Output of a DFT surrogate for possibly hypothetical materials (not first-principles results).

Pa(SeO4)2F in P32, trigonal | ML-r²SCAN | valence-band hole effective mass 7.6 mₑ
MgNb2O6(100) with a HfSi2(010) overlayer | ML-r2SCAN+rVV10 with HSE06 band edges (remark: this method failed a lab check) | φ_Bn 0.73 eV
(1 1 2)-oriented SrCu2SnSe4 surface in I-4, tetragonal | ML-r²SCAN | E_vac − E_VBM 4.88 eV
V3ScC in Cmcm, orthorhombic, neutral vacant C site (Va_{C}), C-rich chemical potentials | ML-r²SCAN | formation energy E_f 2.78 eV
(0 1 0)-oriented PbZrO4 surface in P2/c, monoclinic | ML-r²SCAN | E_vac − E_VBM 7.23 eV
Sr2Cu2CoGdO7 in Ima2 | ML-r2SCAN+U | estimated energy band gap 0.75 eV
Co2Ni3 in Fdd2, orthorhombic | ML-r²SCAN | ħω_p 5.62 eV
(1 1 2)-oriented V2Co7NiH10 surface in P4mm, tetragonal | ML-r²SCAN | γ_surf 1.45 J m⁻²
VB2/Ga2AsP(110) Schottky junction | ML-r2SCAN with HSE06 band edges (remark: this method failed a lab check) | φ_Bn 0.91 eV
LiCa3OsMg6 in R-3c, rhombohedral, neutral vacant Li site (Va_{Li}), Li-rich chemical potentials | ML-r²SCAN | formation energy E_f 0.72 eV
CaTh(PO4)2 in Pc, monoclinic | ML-HSE | estimated energy band gap 7.01 eV
Ti6Mn4Ga4Fe3Co in Pm, monoclinic | ML-r²SCAN | estimated energy band gap 0.00 eV
YMn4Ge2SbPt7 in P1, triclinic | ML-r²SCAN | incompressibility 144 GPa
Zr2TiO3 in P-3m1, (01-12) surface | an ML model of the study of adsorption in HSE06 (starting from r2SCAN's structures) | energy of sulfur adsorption with the Heyd–Scuseria–Ernzerhof (HSE06) functional -3.10 eV
W2NCl8 in P-1, triclinic | ML-r2SCAN+U+rVV10 | conduction-band effective mass 5.6 mₑ
SrCaIrZn in R3m, rhombohedral | ML-r2SCAN+rVV10 | incompressibility 32.0 GPa
Ta4ReRu in Cmmm, orthorhombic | ML-r²SCAN | estimated energy band gap 0.00 eV
K3BiO in Cm, monoclinic, F interstitial defect (F_{i}) | an ML model of the study of a defect (r2SCAN+rVV10, against HSE06's band edges) (remark: further charges may be stable) | E_form (mid-gap Fermi level, growth conditions favoring the defect) 0.38 eV
Ca18Sb4As2C2S3N in P21/c, monoclinic, neutral vacant N site (Va_{N}), N-rich chemical potentials | ML-r²SCAN | formation energy E_f 3.33 eV
(1 1 0)-oriented La6ScMg5 surface in Cmmm, orthorhombic | ML-r²SCAN | γ_surf 0.87 J m⁻²
(1 1 0)-oriented Ca4GeN4 surface in C2/m, monoclinic, from the bulk band edges | ML-r²SCAN | E_vac − E_VBM 2.78 eV
C10H10O2 in P-1 | ML-HSE (remark: without LO-TO splitting) | top zone-centre optical mode 3262 cm-1
a-La0.6Hf0.4O1.7/Si | ML-r2SCAN with hybrid band edges (remark: a learned potential made the glass; this method failed a lab check) | conduction band offset (CBO, La0.6Hf0.4O1.7 minus Si) 1.82 eV
ordered Sr2Al0.5Ga0.5FePt in R3, rhombohedral | ML-r²SCAN | estimated energy band gap 0.00 eV